Estimated by a model fitted to DFT

At the ML-predicted r²SCAN+rVV10 level, Fm-3m Rh2P(111) grown on Fm-3m Tl2PtCl6(111) (remark: this method failed a lab check: work of separation) shows a work of separation of 0.99 J/m².

According to ML-predicted r²SCAN+rVV10, F-43m ScAuSn(100) on Fm-3m SrTe(100) has a work of separation of 1.2 J/m².

According to ML-predicted r²SCAN+rVV10, Fd-3m Bi2Ir2O7(110) grown on Fm-3m Pd(111) has a work of separation of 2.36 J/m².

At the ML-predicted r²SCAN+rVV10 level, I4/mcm Mo5Si3(101) grown on P4/mmm FePt(101) shows a work of separation of 4.19 J/m².

At the ML-predicted r²SCAN+rVV10 level, Amm2 KNbO3(010) grown on P31c Si3N4(10-10) shows a work of separation of 2.38 J/m².

At the ML-predicted r²SCAN+rVV10 level, Pm-3m Ti3InN(100) grown on P6_3/mmc Ti2AlC(0001) shows a work of separation of 3.63 J/m².

At the ML-predicted r²SCAN+rVV10 level, P6_3/mmc TiSe(10-10) grown on C2/m Pt3Si(110) shows a work of separation of 2.11 J/m².

At the ML-predicted r²SCAN+rVV10 level, F-43m AgI(110) grown on Pnnm InS(100) shows a work of separation of 0.15 J/m².

At the ML-predicted r²SCAN+rVV10 level, F-43m InAs(110) grown on R-3m KDyS2(10-14) shows a work of separation of 0.47 J/m².

At the ML-predicted r²SCAN+rVV10 level, Ga(010) on Mg-ended KMgF3(001) (cubic perovskite structure) (remark: this method failed a lab check: a work of adhesion's change between two substrates) shows a work of separation of 0.3 J/m².

At the ML-predicted r²SCAN+rVV10 level, Pm-3m LaMg(100) on R3m BaTiO3(11-20) (remark: this method failed a lab check: work of separation) shows a work of separation of 1.84 J/m².

According to ML-predicted r²SCAN+rVV10, Fm-3m TbTe(100) grown on P-31c Ti3O(0001) has a work of separation of 2.13 J/m².